These calculated values have been blurred a little, so none is exact

[approximate HSE06] HfZrO4 in Pc, C in place of one O atom next to F replacing an O atom, an ordered alloy: defect-pair binding energy for C_O(-2) + F_O(+1) → C_O–F_O(-1) = 0.46 eV
[approximate HSE06] zinc-blende InP, complex of Cd in place of one In atom and a P atom occupying an In site: transition level above valence band (+1/0) = 0.89 eV
[approximate HSE06] monoclinic HfO2, V_Hf defect immediately neighbouring Si at a site normally held by Hf (remark: the host may rearrange around Si_Hf–v_Hf(0); Si_Hf–v_Hf can rearrange into a lower defect; v_Hf(+1) can rearrange into a lower defect; the host may rearrange around v_Hf(+1); a lower state of v_Hf(+1) may be missing): equilibrium binding energy at the host's own trapped hole's level = -0.24 eV
[approximate HSE06] corundum (Al2O3), complex of a vacancy on the Al sublattice and N on the O sublattice at nearest-neighbour separation (remark: N_O–v_Al can rearrange into a lower defect): 0/-1 thermodynamic level (from VBM) = 2.2 eV